- La2NiTaSe4 (space group P-42m): ML-r²SCAN+rVV10 shear modulus 30.4 GPa
- Ce2Re3Si5 (space group P4/mnc): ML-DFT-r2SCAN shear modulus 95 GPa
- Sc₄Rh₂CuAg (space group R-3m, rhombohedral): ML-DFT-r2SCAN shear modulus 37.8 GPa
- Nd₃MnFeGePt₉Rh (space group P3m1, trigonal): ML-DFT-r2SCAN shear modulus 57 GPa
- Hf₂CuBi₃ (space group I422, tetragonal): ML-DFT-r2SCAN shear modulus 41.3 GPa
- ScGeS₃ (space group R-3, rhombohedral): ML-DFT-r2SCAN shear modulus 16.6 GPa
- Be₃₀HW₇N₂₉ (space group P2₁2₁2₁, orthorhombic): ML-DFT-r2SCAN shear modulus 195 GPa
- Mg₂Ge (magnesium germanide) (space group P-62m, hexagonal): ML-DFT-r2SCAN shear modulus 34.8 GPa
- C₁₀H₁₂BrNO₃S (space group P2₁, monoclinic): ML-r²SCAN+rVV10 shear modulus 5.6 GPa
- YNiSn₃ (space group Pbcm, orthorhombic): ML-DFT-r2SCAN shear modulus 44.7 GPa
- Ga2Tl3Se4 (space group R-3): ML-DFT-r2SCAN shear modulus 8.2 GPa
- Li₂PbBr₄ (space group R3m, rhombohedral): ML-r²SCAN+rVV10 shear modulus 7.9 GPa
- CuW₃F₂₀ (space group P-1, triclinic): ML-r²SCAN+U+rVV10 shear modulus 10.5 GPa
- MgZr₅Fe₄ (space group P4/mmm, tetragonal): ML-DFT-r2SCAN shear modulus 45.2 GPa
- AlMgSb (space group Pnma, orthorhombic): ML-DFT-r2SCAN shear modulus 19.0 GPa
- Cr6DyP3 (space group P1): ML-DFT-r2SCAN shear modulus 74 GPa